Estimates, from a fitted model

ML-estimated volume per atom [Å³]:
PH5Se2IO7 13.25
Ca3BH3O3F3 11.34
CuLiSe [Cmc21] 16.48
Nb2In2H16C4Se7N2 14.83
As2H2IrCO8 12.39
Sm3ScS6 22.0
CsNi3GeO7 13.45
Ca3Ti2S7 21.5
KReC4NF9 14.34
RbV2H6C2P2O10 11.36
Hf3Zn3AgF20 13.86
Mo3N2O14 14.27
Rb2TaNaSe4 33.4
KMnSO4F [Pna21, #33] 14.23
Bi2FeO4H [P21/c, #14] 13.60
LiVO2F2 11.28
C15H4Fe2O6S1.6Te0.4 14.78
RhH6P2Se6IO2 [P21/c, #14] 19.33
NiC5H3BrN2O2 13.27
Si7H5PO5Ba 15.88
La3Eu3Ti10Al14Sn4 20.5
CsKWY2O9 15.75
Ba3Ru6H20P6O22 11.70
B11H2FBr11 21.4